Estimates for ideal, clean interfaces

When cubic ZrC (100) deposited on cubic SrS (100) is calculated with ML-predicted r²SCAN+rVV10 (remark: this method failed a lab check: work of separation), the interface separation energy is 0.61 J m-2.
When Pnma BeAl2O4(100) on P-3m1 SrMg2As2(10-11) is calculated with ML-predicted r²SCAN+rVV10, the interface separation energy is 1.69 J m-2.